Output of a DFT surrogate (not calculations).

We ran ML-r²SCAN on melt-quenched amorphous Al-Si-Ta-O (cation ratio Al:Si:Ta = 46:38:16) (remark: a learned potential made the glass) and found that its estimated E_gap (incl. tail states) is 3.89 eV.
When amorphous Sb37Si15Te29S19 is calculated with ML-HSE06 (remark: a learned potential made the glass), the estimated gap without tail states is 1.62 eV.
We ran ML-HSE06 on melt-quenched amorphous Si32Mg4.8O51.8N11.4 (remark: a learned potential made the glass) and found that its estimated E_gap (incl. tail states) is 4.84 eV.
When amorphous Co68Al32 oxynitride with 28% N is calculated with ML-HSE06 (remark: a learned potential made the glass), the estimated E_gap (incl. tail states) is 3.27 eV.
We ran ML-HSE06 on melt-quenched amorphous germanium-arsenic-selenium (11 at.% Ge, 43 at.% As and 46 at.% Se) (remark: a learned potential made the glass) and found that its estimated gap without tail states is 2.05 eV.
We ran ML-HSE06 on melt-quenched amorphous Si-La-Al-O (cation ratio Si:La:Al = 54:38:8) (remark: a learned potential made the glass) and found that its estimated E_gap (incl. tail states) is 5.77 eV.
When melt-quenched amorphous La-doped SiO2 (14 cation % La) is calculated with ML-r²SCAN (remark: a learned potential made the glass), the estimated E_gap (incl. tail states) is 4.60 eV.
When melt-quenched amorphous germanium-antimony-sulfur (13 at.% Ge, 32 at.% Sb and 55 at.% S) is calculated with ML-r2SCAN+D3 (remark: a learned potential made the glass), the estimated gap without tail states is 1.76 eV.
When melt-quenched amorphous Mg/Ti-doped SiO2 (12 cation % Mg and 8 cation % Ti) is calculated with ML-HSE06 (remark: a learned potential made the glass), the estimated E_gap (incl. tail states) is 4.60 eV.
When amorphous Sr61Sb39 oxynitride with 40% N is calculated with ML-HSE06 (remark: a learned potential made the glass), the estimated E_gap (incl. tail states) is 2.77 eV.
We ran ML-r2SCAN+D3 on melt-quenched amorphous gallium-germanium-arsenic-tellurium-selenium (10 at.% Ga, 17 at.% Ge, 9 at.% As, 32 at.% Te and 32 at.% Se) (remark: a learned potential made the glass) and found that its estimated gap without tail states is 1.23 eV.
We ran ML-r²SCAN on melt-quenched amorphous Sc27Y17.3O34N21.7 (remark: a learned potential made the glass) and found that its estimated E_gap (incl. tail states) is 2.69 eV.